Machine-learning estimates, not calculations

We ran ML-DFT-r2SCAN on diffusion of silicon-site rhenium via silicon vacancies in Si (charge state -2) and found that its migration barrier is 1.86 eV.

We ran ML-estimated DFT-r2SCAN on diffusion of oxygen-site arsenic via oxygen vacancies in polar orthorhombic HfO2 (Pca21) (charge state +1) and found that its migration barrier is 2.04 eV.

We ran surrogate DFT-r2SCAN on diffusion of interstitial scandium in tetragonal ZrO2 (P42/nmc) (charge state +1) and found that its migration barrier is 1.93 eV.

We ran estimated DFT-r2SCAN on diffusion of interstitial boron in cuprite Cu2O (Pn-3m) (charge state +1) and found that its migration barrier is 0.98 eV.